Values estimated by a neural network for known or invented materials

ML-r2SCAN+U predicts that the (11-2) surface of LuCu6Ta7O22 in C2 has a surface energy γ of 1.17 J m-2.